ML estimates for real and hypothetical materials:

| formula | space group | system | method | remark | acceptor ionization energy (0/-) [eV] |
|---|---|---|---|---|---|
| Ga4SiSb2Te | I-42m | Si on Sb's site | ML-HSE06 hybrid DFT | further charges may be stable | 0.0 |